Machine-learning estimates, not calculations

HfZrO4 [Pc], C on Hf's site next to interstitial Cu, an ordered alloy by ML-predicted DFT-HSE06 -> binding energy (positive if they attract) (C_Hf(-3) + Cu_i(-1) → C_Hf–Cu_i(-4)) 2.65 eV
SiGe [F-43m], Sn migration by the interstitial mechanism, ordered zinc-blende, charge +1 by ML-estimated DFT-HSE06 -> migration barrier 1.36 eV
beta-Ga2O3, Hf-Be pair (Hf(Ga)–Be(i)) by ML-estimated DFT-HSE06 (remark: shallow levels aren't counted) -> transition level above valence band (+3/+1) 3.61 eV
m-HfO2, Li-Ta pair (Li(Hf)–Ta(Hf)) by ML-estimated DFT-HSE06 (remark: shallow levels aren't counted) -> transition level above valence band (0/-2) 1.49 eV
low quartz (SiO2), Br-Ca pair (Br(O)–Ca(Si)) by surrogate DFT-HSE06 (remark: shallow levels aren't counted) -> transition level above valence band (-1/-3) 7.38 eV
alpha-quartz GeO2 [No. 152], Cl-Co pair (Cl(O)–Co(i)) by ML-DFT-HSE06 -> binding energy (positive if they attract) (Cl_O(+1) + Co_i(+1) → Cl_O–Co_i(+2)) -0.72 eV
cubic InP [No. 216], interstitial Nb (Nb(i)) diffusion, zinc-blende, neutral charge state by ML-estimated DFT-HSE06 -> migration barrier 1.25 eV
diamond cubic Si, C-Cu pair (C(i)–Cu(i)) by ML-estimated DFT-HSE06 (remark: shallow levels aren't counted) -> transition level below conduction band (0/-1) 0.34 eV
h-BN [No. 194], N-Si pair (N(B)–Si(N)) by ML-estimated DFT-HSE06 (remark: shallow levels aren't counted) -> transition level above valence band (0/-1) 3.77 eV
monoclinic ZrO2 [P21/c], Ga on O's site next to W on Zr's site by ML-DFT-HSE06 -> binding energy (positive if they attract) (Ga_O(-2) + W_Zr(0) → Ga_O–W_Zr(-2)) 1.17 eV
α-GaN, Hf-Zn pair (Hf(Ga)–Zn(Ga)) by estimated DFT-HSE06 -> binding energy (positive if they attract) (Hf_Ga(+1) + Zn_Ga(-1) → Hf_Ga–Zn_Ga(0)) 0.57 eV
cubic NiSi2 [No. 225], Ca–vacancy pair moving on the Ni sublattice, fluorite-type by ML-predicted DFT-r2SCAN -> migration barrier 3.34 eV
CuAu-type InGaAs2, Hf-Mo pair (Hf(In)–Mo(In)), long-range-ordered alloy by surrogate DFT-HSE06 (remark: shallow levels aren't counted) -> transition level above valence band (+2/+1) 0.31 eV
2H-WSe2 [P63/mmc], Hf on W's site next to interstitial C by ML-estimated DFT-HSE06 -> binding energy (positive if they attract) (Hf_W(-2) + C_i(+2) → Hf_W–C_i(0)) 2.18 eV
α-Al2O3 [R-3c], Y on Al's site next to interstitial K by ML-predicted DFT-HSE06 (remark: shallow levels aren't counted) -> transition level below conduction band (+1/-1) 0.68 eV
cubic ZnTe [No. 216], interstitial Al (Al(i)) diffusion, zinc-blende, 1+ charge state by ML-estimated DFT-HSE06 -> migration barrier 0.99 eV